* LaTe(100)/AlGaN2(010) [wurtzite (10-10)]: ML-r²SCAN+rVV10 (remark: this method failed a lab check) work of separation 1.48 J/m²
* AlPO4(10-10)/AlAs(110): ML-r²SCAN+rVV10 (remark: this method failed a lab check) work of separation 0.73 J/m²
* t-ZrO2(001)/tetragonal BaTiO3(100): ML-r²SCAN+rVV10 (remark: this method failed a lab check) work of separation 1.51 J/m²
* Sn(110)/rhombohedral LaAlO3(10-14): ML-r²SCAN+rVV10 (remark: this method failed a lab check) work of separation 0.77 J/m²
* In2O3(110)/Si3Ge(110) [diamond structure (100)]: ML-r²SCAN+rVV10 (remark: this method failed a lab check) work of separation 2.55 J/m²
* Pd5B2(100)/wurtzite BSb(11-20): ML-r²SCAN+rVV10 (remark: this method failed a lab check) work of separation 2.20 J/m²
* Pm-3n Nb3Pt(100) on Fm-3m NaBr(100): ML-r²SCAN+rVV10 (remark: this method failed a lab check) work of separation 0.77 J/m²
* Ni2Si(101)/InP(100): ML-r²SCAN+rVV10 (remark: this method failed a lab check) work of separation 2.44 J/m²